Wherever a method is named below, the value is a machine-learned estimate of what it would give, not a calculation or measurement. Some random noise has been added.

Estimated r2SCAN puts the interface segregation energy for substitutional tellurium on the Si site sitting between the RhSi (FeSi type) film and the SiGe(110) surface (remark: an idealized interface) at -1.9 eV.
Estimated r²SCAN+rVV10 | TiAl(101) deposited over sulfur at 1/4 monolayer coverage on tetragonal zirconia-structured HfO2(101) (remark: this method failed a lab check: a work of adhesion's change between two substrates) | interfacial work of separation | 0.88 J/m²
For the titanium interstitial at the plane of contact between Nb and Si(110) (remark: an idealized interface), the bulk-to-interface transfer energy (dopant energy at the best interface site minus that in the semiconductor) at the estimated r2SCAN level of theory is -2.08 eV.
Checked the estimated HSE06 complex binding energy for neutral pair from neutral constituents (energy released on pairing) for Sn incorporated on the Si sublattice paired with a Pt interstitial in zincblende SiGe (ordered alloy) and got about 0.30 eV.
Entry for an Ag–Zn defect pair (Ag_Si–Zn_i) in diamond cubic Si (Fd-3m, cubic): estimated HSE06 E_b (> 0 is attractive) for neutral pair from neutral constituents = 2.08 eV.
With estimated r2SCAN, the interfacial dopant segregation energy for boron at a site normally held by Si at the SiGe(100) face beneath a layer of a-Dy0.9Si0.1O1.55 (remark: an idealized interface; a learned potential made the glass) is -0.5 eV.
